Within an ML model of the study of adsorption in HSE06 (starting from r2SCAN's structures), a tetragonal Hf<sub>2</sub>SnN(112) slab (P-4m2) is found to have a HSE06 adsorption energy of N of -1.8 eV.

Within ML-r2SCAN+rVV10, a tetragonal In<sub>4</sub>CBi<sub>3</sub>(111) slab (I4/mcm) is found to have a WF of 4.1 eV.

a-Si<sub>0.15</sub>As<sub>0.09</sub>S<sub>0.76</sub> was studied in an ML model of a learned potential, where its mass per unit volume equals 2.0 g/cc.

hexagonal Am(SeO<sub>3</sub>)F (P-62m) was studied in ML-DFT (r2SCAN), where its estimated electronic band gap equals 0.6 eV.

Within ML-HSE06 + SOC, the junction between Al<sub>x</sub>Ga<sub>1−x</sub>N (x = 0.25) and In<sub>0.1875</sub>Al<sub>0.3125</sub>Ga<sub>0.5</sub>N, pseudomorphic on GaN(0001) (remark: this method failed a lab check) is found to have a VBM of Al<sub>0.25</sub>Ga<sub>0.75</sub>N relative to In<sub>0.1875</sub>Al<sub>0.3125</sub>Ga<sub>0.5</sub>N of -0.2 eV.

Within ML-r2SCAN+U, rhombohedral CuBe<sub>4</sub>NiO<sub>6</sub> (R3m) is found to have a B<sub>0</sub> of 211 GPa.

Ca<sub>i</sub> migration in tetragonal CaWO<sub>4</sub> (I4<sub>1</sub>/a) (ion charge: 2, path: the easiest) was studied in ML-HSE06 on a learned potential's paths, where its activation barrier for hopping equals 0.5 eV.

The Si<sub>i</sub> defect in tetragonal Sc<sub>3</sub>Si<sub>6</sub>N<sub>11</sub> (P4bm) was studied in ML-r2SCAN with HSE06 band edges (remark: further charges may be stable), where its (+/0) defect level above the top of the valence band equals 3.1 eV.

Within ML-r2SCAN+rVV10, single-layer PtTe<sub>2</sub> contacted by W(110) is found to have a work per unit area to rigidly separate the interface of 2.0 J/m².

an orthorhombic Be<sub>3</sub>Zn<sub>6</sub>Hg<sub>2</sub>Te<sub>11</sub>(010) slab (Pmn2<sub>1</sub>) was studied in ML-r2SCAN+rVV10, where its valence band maximum below the vacuum level equals 5.3 eV.

Within ML-r2SCAN with hybrid band edges, amorphous Sr0.5La0.5O1.5Ga0.17 on 4H-SiC (remark: a learned potential made the glass; this method failed a lab check) is found to have a CBM of Sr<sub>0.5</sub>La<sub>0.5</sub>O<sub>1.5</sub>Ga<sub>0.17</sub> relative to 4H-SiC of -0.2 eV.

Pd(111) on NaTaO3(120) (orthorhombic perovskite structure) was studied in ML-r2SCAN+rVV10 (remark: this method failed a lab check), where its ideal work of separation equals 0.9 J/m².